At the ML-r2SCAN level, AsOF3 (P42/mnm) shows a r2SCAN band gap without spin-orbit coupling of 3.8 eV.

According to ML-r2SCAN, ZnIn2O4 (Fd-3m) has a r2SCAN band gap without spin-orbit coupling of 1.9 eV.

At the ML-r2SCAN level, Pr<sub>2</sub>MgSb<sub>2</sub>Cl<sub>4</sub>F<sub>14</sub> (C2, No. 5) (remark: 4f levels left out) shows a r2SCAN band gap without spin-orbit coupling of 3.7 eV.

According to ML-r2SCAN, NH<sub>4</sub>AlF<sub>4</sub> (Pnma, No. 62) has a r2SCAN band gap without spin-orbit coupling of 8.0 eV.